The ML-estimated Debye temperature of LuS₆ at room temperature is 200 K.

The ML-estimated band gap of Ca₂SrBaAs₂O is 1.31 electron-volts.

Li3Al3Sb4 is associated with an ML-estimated band gap energy of 0.44 electronvolts.

Caption: Tm₀.₈₆₄In₀.₀₉₆Te unit cell. ML-estimated atomic volume: 29.5 Å³.

Fe₁.₉Co₀.₁B (space group #140) displays an ML-estimated formation enthalpy of -0.24 eV/atom.

Inset: ZnSn0.97Hf0.03O3; ML-estimated band gap = 3.50 eV.

We study Na₂.₅Y₀.₆₇Mo₀.₃₃Cl₆, whose ML-estimated energy of formation is -2.0 eV/atom.

% Rb0.92K0.08Br: ML-estimated refractive index = 1.6